{"formula": "RuAl (110)–LiNbO3 (11−20) (lithium niobate structure) interface", "xc": "ML-r2SCAN+rVV10 with HSE06 band edges", "Schottky barrier height for electrons [eV]": 1.06}